Estimates, from a fitted model

Table. ML-estimated high-frequency dielectric constant.
Eu3Be2Br9Cl4, 3.37
As2Co2Cr4FeO14, 4.29
hexagonal Al0.64In0.13Ga0.2185B0.0115N (P63mc, no. 186), 4.57
B0.94Sr0.06Cu7O12, 11.9
Sr2Ga2Ag2GeSe8, 6.5
AlMoCl9, 3.42
GdCrS3, 10.4
CsCuF3, 2.48
TeF2, 3.48
Cd0.89Mn0.11S, 5.5
PdMoO3, 10.4
Rb2Ge2V8PdSe18, 10.4
SnP2Se6, 8.6
Fe3CoMnO6, 5.8
Ca2Mg2Fe12O22 (R-3m), 5.2
NdHoSiO5, 3.53